Calculated results with some random noise added

HfZrO4 [Pc], La on Zr's site next to Si on Hf's site, an ordered alloy by approximate HSE06 hybrid DFT -> complex binding energy (La_Zr⁻¹ + Si_Hf⁰ → (La_Zr-Si_Hf)⁻¹, > 0 is attractive) 0.55 eV
α-gallium nitride, Al_Ga–P_N by approximate HSE06 hybrid DFT -> complex binding energy (Al_Ga⁰ + P_N⁺¹ → (Al_Ga-P_N)⁺¹, > 0 is attractive) -0.18 eV
zinc blende boron nitride, C_N–Si_B by approximate HSE06 hybrid DFT -> complex binding energy (Fermi energy at the conduction band edge, > 0 is attractive) 1.17 eV
α-Al2O3 [R-3c], F on O's site next to Ti on Al's site by approximate HSE06 hybrid DFT -> complex binding energy (F_O⁺¹ + Ti_Al⁰ → (F_O-Ti_Al)⁺¹, > 0 is attractive) -0.13 eV
monoclinic hafnia, N_O–Sr_Hf by approximate HSE06 hybrid DFT -> complex binding energy (Fermi energy at the conduction band edge, > 0 is attractive) -0.78 eV
α-quartz silica, As_Si–S_O by approximate HSE06 hybrid DFT -> complex binding energy (As_Si⁺¹ + S_O⁰ → (As_Si-S_O)⁺¹, > 0 is attractive) 1.29 eV
4H-silicon carbide [P6₃mc, No. 186], Cl_C–V_C by approximate HSE06 hybrid DFT (remark: Cl_C–v_C(0) has rearranged away from the named sites) -> complex binding energy (neutral defects, > 0 is attractive) 2.44 eV
c-indium(III) oxide, F_O–Ge_In by approximate HSE06 hybrid DFT -> complex binding energy (neutral defects, > 0 is attractive) 0.01 eV
beta-gallium(III) oxide [C2/m, No. 12], In_Ga–N_O by approximate HSE06 hybrid DFT -> complex binding energy (In_Ga⁰ + N_O⁺¹ → (In_Ga-N_O)⁺¹, > 0 is attractive) -0.32 eV
silicon-I, C_Si–S_Si by approximate HSE06 hybrid DFT -> complex binding energy (C_Si⁰ + S_Si⁰ → (C_Si-S_Si)⁰, > 0 is attractive) 0.92 eV